At the ML-r2SCAN+rVV10 level, monolayer SnSe2 on 1T-TaSe2 shows a unrelaxed work of separation of 0.25 J/m². According to ML-r2SCAN+rVV10, monolayer phosphorene/Rh(111) has a unrelaxed work of separation of 3.84 J/m². According to ML-r2SCAN+rVV10, monolayer SnO on IrTe2 has a unrelaxed work of separation of 0.32 J/m². At the ML-r2SCAN+rVV10 level, monolayer antimonene/Fe(110) shows a unrelaxed work of separation of 1.65 J/m².